Estimates, from a fitted model

ML-estimated highest phonon frequency [cm-1]:
BaMoS4, 500
Hf2XeF10, 710
K2ZnI4, 190
ordered Cs1.5Na0.5CrTe4, 300
Nd3PBr3, 260
hexagonal Se16MoOs7 (P-6m2), 300
P4Sn3, 340
Ca2BaWO6 (P21/c), 830